Estimates for ideal, clean interfaces

## Fm-3m Pd(111) on Pnma Nb2C(100)
ML-estimated r2SCAN+rVV10 results
work of separation: 4.34 J/m²

## CuPd(110) on Al-ended V2AlC(0001) (211 MAX structure)
ML-estimated r2SCAN+rVV10 results
remark: this method has passed no lab check, and failed one on pairs that react
work of separation: 4.15 J/m²

## HfIr3(111) [Pm-3m]/NbSb2(10-1) [C2/m]
ML-estimated r2SCAN+rVV10 results
work of separation: 2.55 J/m²

## P42/mmc PtS(110) on I4/mmm Ca4Bi2O(001)
ML-estimated r2SCAN+rVV10 results
work of separation: 1.58 J/m²

## Ce(001)/LaOCl(001) (matlockite structure) interface
ML-estimated r2SCAN+rVV10 results
remark: this method failed a lab check: a work of adhesion's change between two substrates
work of separation: 0.77 J/m²

## HoAs(100) [Fm-3m]/Na3P(0001) [P63/mmc]
ML-estimated r2SCAN+rVV10 results
remark: this method failed a lab check: work of separation
work of separation: 0.62 J/m²

## SrGd2O4(001) [Pnma]/Pr2O2S(0001) [P-3m1]
ML-estimated r2SCAN+rVV10 results
work of separation: 1.07 J/m²

## Mo2C(101) [Pbcn]/CaSO4(100) [Cmcm]
ML-estimated r2SCAN+rVV10 results
remark: this method failed a lab check: work of separation
work of separation: 0.93 J/m²

## Ta(111) [Im-3m]/W(110) [Im-3m]
ML-estimated r2SCAN+rVV10 results
work of separation: 5.36 J/m²

## Sb(0001)/BaSO4(100) (baryte structure) interface
ML-estimated r2SCAN+rVV10 results
remark: this method failed a lab check: a work of adhesion's change between two substrates
work of separation: 0.28 J/m²

## ScAl3(110) [Pm-3m]/Li2O(111) [Fm-3m]
ML-estimated r2SCAN+rVV10 results
remark: this method failed a lab check: work of separation
work of separation: 0.95 J/m²

## LaRh(001) [Cmcm]/MgAl2O4(100) [Fd-3m]
ML-estimated r2SCAN+rVV10 results
remark: this method failed a lab check: work of separation
work of separation: 2.47 J/m²

## PtSb(10-10) [P63/mmc]/Ca2PI(0001) [R-3m]
ML-estimated r2SCAN+rVV10 results
remark: this method failed a lab check: work of separation
work of separation: 0.2 J/m²

## I4/mmm ZrH2(101) on Cmcm HfSi2(010)
ML-estimated r2SCAN+rVV10 results
work of separation: 2.64 J/m²

## Cmcm NbB(010) on Pnma CoB(001)
ML-estimated r2SCAN+rVV10 results
work of separation: 5.03 J/m²

## Ge4As2Te7(0001) [R-3m]/Ca2PI(0001) [R-3m]
ML-estimated r2SCAN+rVV10 results
work of separation: 0.16 J/m²